Output of a DFT surrogate for known or invented materials (not calculations)

Within ML-r2SCAN meta-GGA, LiLuMo3O8 in P63mc is found to have a hole mass of 7.7 m_e.
Within ML-r2SCAN meta-GGA, K₂H₃AsO₈Te in Pc is found to have a hole mass of 15.3 m_e.
PbLiRbF₆ in P312 was studied in ML-r²SCAN+rVV10, where its hole mass equals 20.5 m_e.
Within ML-r²SCAN+rVV10, Cs₂GeSe₂S in C2/m is found to have a hole mass of 2.71 m_e.
Within ML-r2SCAN meta-GGA, Ba₃Se₂O₅ in P4̄m2 is found to have a hole mass of 2.11 m_e.
Within ML-r²SCAN+rVV10, In₁₆Tl₇ScCs₁₆ in P1 is found to have a hole mass of 2.72 m_e.
Within ML-r2SCAN meta-GGA, FrLi3In14Te20S2 in P21/m is found to have a hole mass of 1.55 m_e.
W₂P₃O₁₂ in Cmce was studied in ML-r²SCAN+U, where its hole mass equals 9.4 m_e.
N22H12O4 in C2/c was studied in ML-r²SCAN+rVV10, where its hole mass equals 12.3 m_e.
Cu₃Y₇Te₁₂ in P1 was studied in ML-r²SCAN+rVV10, where its hole mass equals 0.52 m_e.
Within ML-r2SCAN meta-GGA, Zn₃LaAs₃ in Pnma is found to have a hole mass of 0.44 m_e.
Pt₅Ni₁₅Zn₆Mg₉O₄₀ in P321 was studied in ML-r²SCAN+U, where its hole mass equals 3.5 m_e.